Estimates, from a fitted model

# ML-estimated bulk modulus B [GPa]; ML-estimated thermal expansion coefficient [10⁻⁶/K]
SbOs (P6_3/mmc) is 160, 8
W5N4 is 400, 6.1
Zr2GaC0.31N0.69 is 160, 8
MnGe2Se4 is 36, 13
Ce2Si8Rh is 110, 11
Re0.9Ru0.1Ga3 is 120, 10
Co7Ti6 is 160, 10
Mn(SH)2 is 21, 15
Nd2S4O11 is 37, 18
Sr2O4Ge is 90, 11
CeRhP is 110, 10
AlH2 is 22, 18
P4H4NBrO6 is 18, 25
Er3NiC is 90, 10
SrY2HfIr2O10 is 160, 7.7
K2NiC2S6 (R-3m) is 18, 27